# Properties predicted by machine learning for known or invented materials (not first-principles results)

At the ML-r²SCAN level, Al with In in solid solution (450 K) shows a grain boundary segregation free energy of -0.52 eV. At the ML-r²SCAN level, Cu with Re in solid solution (700 K) shows a grain boundary segregation free energy of -0.26 eV.